A fitted model's guesses for real and hypothetical materials (not simulated directly):

At the ML-HSE06 + SOC level, the CdS$_{0.3125}$Se$_{0.6875}$–AlAs$_{0.3125}$Sb$_{0.6875}$ heterointerface, coherently strained to (001)-oriented In$_{0.8125}$Al$_{0.1875}$P (remark: this method failed a lab check) shows a conduction band offset ΔE$_{c}$ (positive if lower in the first layer) of 0.98 eV.
At the ML-DFT-r2SCAN level, Hf2Fe3Ge (P63/mmc) shows a compression modulus of 159 GPa.
At the ML-r2SCAN+rVV10 level, C28H28AuN2O8 (P-1) shows an elastic shear modulus of 5.7 GPa.
At the ML-DFT-r2SCAN level, TiGePb$_{6}$O$_{10}$ (Pc) (evaluated at temperature T = 300 K) shows a lattice thermal conductivity without isotope scattering of 0.91 W/mK.